Estimated by a model fitted to DFT

[estimated r2SCAN+rVV10] cubic LuPd (100) deposited on rhombohedral GaBO3 (10-11) (remark: this method failed a lab check: work of separation): work per unit area to separate the interface into two free surfaces = 2.8 J m⁻²
[estimated r2SCAN+rVV10] cubic TiRu (111) deposited on hexagonal ZnS (0001)A (remark: this method failed a lab check: work of separation): work per unit area to separate the interface into two free surfaces = 2.24 J m⁻²
[estimated r2SCAN+rVV10] I4/mmm Gd2BiO2(101) on Cmcm SnSe(111) (remark: this method failed a lab check: work of separation): work per unit area to separate the interface into two free surfaces = 0.72 J m⁻²
[estimated r2SCAN+rVV10] Fd-3m ScNi2(100) on Pnma TiSi(110): work per unit area to separate the interface into two free surfaces = 3.38 J m⁻²